Estimated by a model fitted to DFT

At the ML-HSE06 level, the (Sr_Hf–W_Hf) defect complex in HfZrO₄ [Pc] (long-range-ordered alloy) (remark: shallow levels aren't counted) shows an ε(4-/3-) − Ev of 5.21 eV. According to surrogate HSE06, Re on Hf's site next to a vacancy of O in monoclinic HfO2 [P21/c] has a binding energy Eb (Re_Hf⁻ + V_O⁰ -> (Re_Hf–V_O)⁻, positive if bound) of 1.32 eV.